Machine-learning estimates, not calculations

ML-HSE06 hybrid DFT gives a B–Hf defect pair (B_{Ga}–Hf_{Ga}) in wurtzite gallium(III) nitride (P63mc, #186) an E_b (B_{Ga}^{0} + Hf_{Ga}^{1+} -> (B_{Ga}–Hf_{Ga})^{1+}, positive = bound) of 0.16 eV.
estimated HSE06 hybrid DFT predicts that Se hopping between interstitial positions in zinc-blende aluminum arsenide (2- charge state) has a migration barrier of 1.27 eV.
ML-HSE06 hybrid DFT gives a Na–Nb defect pair (Na_{Sn}–Nb_{Sn}) in cassiterite (stannic oxide) an E_b (Na_{Sn}^{2-} + Nb_{Sn}^{1+} -> (Na_{Sn}–Nb_{Sn})^{1-}, positive = bound) of 1.62 eV.
ML-estimated HSE06 hybrid DFT gives Ca on Al's site next to S on O's site in α-Al2O3 (R-3c) an E_b (neutral defects, positive = bound) of 1.72 eV.
ML-r2SCAN meta-GGA gives vacancy-mediated Ti diffusion on the Si sublattice in 3C-silicon carbide (neutral charge state) a migration barrier of 5.44 eV.
surrogate HSE06 hybrid DFT predicts that In on O's site next to a vacancy of O in bixbyite In2O3 (Ia-3) has an E_b (In_{O}^{1+} + V_{O}^{2+} -> (In_{O}–V_{O})^{3+}, positive = bound) of 0.33 eV.
ML-estimated HSE06 hybrid DFT gives an I–P defect pair (I_{Sb}–P_{Sb}) in zinc-blende gallium antimonide (F-43m, #216) (remark: shallow levels aren't counted) a transition level (0/2+) above E_v of 0.55 eV.
surrogate HSE06 hybrid DFT gives a F–Sc defect pair (F_{O}–Sc_{Ti}) in rutile titania (P42/mnm, #136) (remark: shallow levels aren't counted) a transition level (0/2+) above E_v of 0.3 eV.
estimated HSE06 hybrid DFT gives Te on Ge's site next to interstitial F in diamond-cubic Ge (Fd-3m) an E_b (Te_{Ge}^{2+} + F_{i}^{1-} -> (Te_{Ge}–F_{i})^{1+}, positive = bound) of 0.79 eV.
ML-HSE06 hybrid DFT gives Be on Ga's site next to Cd on Ga's site in InGaZnO4 (P2/m) (an ordered alloy) (remark: shallow levels aren't counted) a donor level (0/1+) above E_v of 0.29 eV.
estimated HSE06 hybrid DFT gives a C–Si defect pair (C_{O}–Si_{Zr}) in zircon-type ZrSiO4 (remark: shallow levels aren't counted) a double donor level (1+/2+) above E_v of 3.4 eV.
ML-HSE06 hybrid DFT gives a Nb–S defect pair (Nb_{Mg}–S_{O}) in cubic MgO (magnesia) (Fm-3m, #225) an E_b (Nb_{Mg}^{2+} + S_{O}^{0} -> (Nb_{Mg}–S_{O})^{2+}, positive = bound) of 0.29 eV.
estimated HSE06 hybrid DFT predicts that vacancy-mediated Zn diffusion on the Zr sublattice in tetragonal zirconium dioxide (6- charge state) has a migration barrier of 2.43 eV.
ML-estimated r2SCAN meta-GGA predicts that vacancy-mediated S diffusion on the Te sublattice in zinc-blende ZnTe (2- charge state) has a migration barrier of 2.25 eV.
surrogate HSE06 hybrid DFT predicts that C on O's site next to Fe on Si's site in alpha-quartz SiO2 (P3221) has an E_b (C_{O}^{2-} + Fe_{Si}^{1-} -> (C_{O}–Fe_{Si})^{3-}, positive = bound) of -1.35 eV.
ML-predicted HSE06 hybrid DFT predicts that Cl migration by the interstitial mechanism in Sc2O3 (Ia-3) (bixbyite, charge +3) has a migration barrier of 2.16 eV.
ML-predicted HSE06 hybrid DFT gives a Be–Cr defect pair (Be_{Si}–Cr_{i}) in zinc-blende Si0.5Ge0.5 (compositionally ordered alloy) an E_b (neutral defects, positive = bound) of 2.63 eV.
surrogate HSE06 hybrid DFT gives an Al–Co defect pair (Al_{Zn}–Co_{i}) in zinc-blende ZnSe (remark: shallow levels aren't counted) a double donor level (1+/2+) above E_v of 1.93 eV.
ML-HSE06 hybrid DFT predicts that C on N's site next to Mn on Al's site in wurtzite AlN (P63mc) (remark: shallow levels aren't counted) has a donor level (0/1+) above E_v of 1.67 eV.
ML-estimated HSE06 hybrid DFT gives Ga on Ce's site next to Zn on Ce's site in ceria (CeO2) (Fm-3m) (remark: shallow levels aren't counted) a double donor level (1+/2+) above E_v of 0.42 eV.
ML-estimated HSE06 hybrid DFT predicts that W hopping between interstitial positions in cuprite copper(I) oxide (1+ charge state) has a migration barrier of 0.96 eV.
ML-estimated HSE06 hybrid DFT predicts that a Ge–Fe defect pair (Ge_{Si}–Fe_{i}) in beta-silicon nitride (P63/m, #176) (remark: shallow levels aren't counted) has a double donor level (1+/2+) above E_v of 0.57 eV.
estimated HSE06 hybrid DFT gives a Te–N defect pair (Te_{O}–N_{i}) in monoclinic hafnia an E_b (Te_{O}^{0} + N_{i}^{1-} -> (Te_{O}–N_{i})^{1-}, positive = bound) of 0.54 eV.
surrogate r2SCAN meta-GGA predicts that vacancy-mediated In diffusion on the N sublattice in rock-salt zirconium mononitride has a migration barrier of 3.94 eV.